Mg9Cd6Hg5Se8S12 (space group Pmc21), (010) surface; ML-r2SCAN; ionization energy 6.11 eV
MnTa2CO7 (space group No. 2), Mn–Ta antisite pair, charge: 0; ML-r²SCAN+U; energy to exchange two nearby atoms 1.78 eV
NaTaO3(001)–Os(0001) interface; ML-r²SCAN+rVV10 with HSE06 band edges; electron barrier 0.59 eV
ordered In0.125Al0.875N (space group No. 8), nitrogen vacancy migration, ion charge: -3, path: the easiest; ML-r²SCAN on a learned potential's paths; migration barrier 2.68 eV
CuGe2P3 (space group Imm2), (010) surface; ML-r2SCAN; surface energy 0.82 J/m2
BaO2(001)/RbSmSe2(10-14) interface; ML-r²SCAN+rVV10 (remark: this method failed a lab check); work of separation 0.55 J/m²
Mn4Fe6Co9MoIr7 (space group No. 123); ML-r2SCAN; plasma frequency 3.53 eV
Rb2Mo3O9(TeO3) (space group P31c); ML-r2SCAN; hole mass 9.3 m_e
Ca3Ni8Au (space group R3m); ML-r2SCAN; phonon-limited resistivity at 300 K 23.9 μΩ cm
ZrIr3 on SiGe(001); ML-r²SCAN with HSE06 band edges (remark: this method failed a lab check); electron barrier 0.62 eV
ErNiGe2 (space group No. 71); ML-r²SCAN, quasi-harmonic to first order; mean linear thermal expansion at 300 K by r2SCAN 12.0 10⁻⁶/K
Pb-terminated PbTiO3(100)–Zr(0001) interface; ML-r²SCAN+rVV10 with HSE06 band edges; electron barrier 0.56 eV
RbNdF4 (space group No. 166); ML-r²SCAN+U+rVV10 (remark: without LO-TO splitting); top optical phonon 400 cm-1
MgSn2O5 (space group No. 64), (133) slab, from the bulk band edges; ML-HSE06; ionization energy 8.22 eV
Sr3GeI2 (space group No. 71), (001) slab; ML-r2SCAN; ionization energy 2.66 eV
interface of In0.1875Ga0.8125P0.5Sb0.5 with Cd0.1875Mg0.8125S, (001) orientation, at the in-plane lattice constant of GaAs; ML-HSE06 + SOC (remark: this method failed a lab check); electron barrier from the first layer into the second 0.05 eV